Surrogate-model predictions for known or invented materials (not simulated directly).

ML-r²SCAN+rVV10 gives TiO2(110) [P4_2/mnm] grown on cubic ScPdSb(110) (remark: this method failed a lab check) a work of separation of 1.27 J/m².
ML-r²SCAN+rVV10 predicts that the (010) face of CsIn7As3P3S18 (space group Pmmn) has an ionization potential of 5.23 eV.
ML-r²SCAN gives Cr7BiIn16 (space group Pbcm) a predicted band gap of 0.00 eV.
ML-r²SCAN+rVV10 gives BaMgSiSe4 (space group P2_1/m) (at 300 K) an isotopically pure lattice thermal conductivity of 0.80 W/(m K).